copper phosphide Cu3P (space group #12), (001) surface plane by ML-r²SCAN => workfunction 4.73 eV